Co<sub>3</sub>Zn<sub>3</sub>C (Fd-3m), migration of the Zn vacancy, path: the easiest; ML-r2SCAN on a learned potential's paths; migration energy ΔE<sub>m</sub> 0.52 eV
Pt<sub>3</sub>AuZn (P2<sub>1</sub>/m); ML-r2SCAN; predicted E<sub>gap</sub> 0.00 eV
Au (Fm-3m), isolated Te impurity; ML-r2SCAN; heat of solution ΔH<sub>sol</sub> from the pure element 0.92 eV
Sr<sub>2</sub>GeO<sub>4</sub> (Pnma); ML-r2SCANh; ion-clamped dielectric constant 2.89
Fm-3m HoTe(100) on P4/mmm K2PdCl4(001); ML-r2SCAN+rVV10 (remark: this method failed a lab check); ideal work of separation 0.49 J/m²
Ba0.5Ca0.5Zr0.75Sn0.25O3/BaZr0.5Sn0.5O3 on Sr0.5Pb0.5ZrO3(001); an ML model of a dielectric-dependent hybrid + spin-orbit coupling (remark: this method failed a lab check); electron barrier from Ba<sub>0.5</sub>Ca<sub>0.5</sub>Zr<sub>0.75</sub>Sn<sub>0.25</sub>O<sub>3</sub> into BaZr<sub>0.5</sub>Sn<sub>0.5</sub>O<sub>3</sub> 0.73 eV
amorphous Zr30La28Hf25Nb17 oxide; ML-r2SCAN (remark: a learned potential made the glass); ε<sub>s</sub> 22.9
LuYS<sub>3</sub> (Cmcm); ML-r2SCAN; ion-clamped dielectric constant 6.72
amorphous Si<sub>20.8</sub>B<sub>17.7</sub>O<sub>47.9</sub>N<sub>13.5</sub>; ML-r2SCAN with HSE06's shift (remark: a learned potential made the glass; this method failed a lab check); predicted optical band gap (Tauc) 5.65 eV
amorphous Hf70Sb23Sn7 oxide; ML-r2SCAN (remark: a learned potential made the glass); ε<sub>s</sub> 17.0
Fm-3m KCl(100) on P21/c TaON(100), fit 2; ML-r2SCAN+rVV10 with HSE06 band edges; hole barrier from KCl into TaON -0.73 eV
β-Ga<sub>2</sub>O<sub>3</sub>(100)/TaCr<sub>2</sub> interface; ML-r2SCAN; energy per unit interface area -0.51 J/m²